Estimates, from a fitted model

Columns: ML-estimated energy gap [electron volts]; ML-estimated Debye temperature Θ_D [K]; ML-estimated Knoop hardness [HV]
Cs0.472K0.118Ga0.575Ge0.42S2 | 3.35 207 230
Gd0.08La0.92NbO4 | 4.53 372 536
Pa-3 C0.95Hg0.05O2 | 5.79 205 260
CdF1.25Cl0.75 | 5.76 254 90
orthorhombic Sn1 Te4 Zr1 (Cmc21, no. 36) | 0.43 172 180
Mn10.45Si19Ni0.55 | 0.66 715 1100
Ag1 Nb1 S3 Sr2 | 0.98 266 280
LiNbCu2Te4 | 1.33 171 230
CdGa1.9In0.1Se4 | 2.37 223 240
Ga5.5Ge0.5Te10Pb | 0.98 179 220
CuIn0.21Zn0.79Se2 | 1.26 239 200
TlBi0.52Dy0.48Te2 | 0.44 155 90
orthorhombic Na2 S4 Sn1 Zn1 (Pmn21, no. 31) | 2.72 228 170
C2/c Rb2Hg3S4 | 2.62 144 90
As2 Cs1 Gd1 Zn1 | 1.12 204 290
Gd1 O8 Sb2 Y1 | 4.13 418 662
B3Cu2Pb8Br3O13 | 2.21 206 320
Ca1 Cs3 Ge1 Na3 O6 | 4.10 280 300
CdCl1.94F0.06 | 5.90 184 50
LiHf2N3 | 2.24 463 1700
Sm0.02Y1.98Si2O7 | 7.10 559 1000
Ba3 O16 P4 Sc2 | 5.77 418 626
hexagonal InGaS2.75Se0.25 (P61, no. 169) | 2.73 248 320
cubic Nb1 Te4 Tl3 (I-43m, no. 217) | 1.11 107 100
InP0.95Bi0.05 | 1.13 288 460
CuGa0.29In0.71Te2 | 1.08 203 200
B3 Cs1 O7 Sn1 | 4.69 386 590
Sb0.2Bi0.8SeI | 1.35 128 76
Zn0.8Be0.2O | 3.88 490 649
O8 Sb1 Tb1 V2 | 1.93 428 800
ErMn0.85V0.15O3 | 1.61 432 1100
Cs1 Fe1 O8 W2 | 2.61 244 503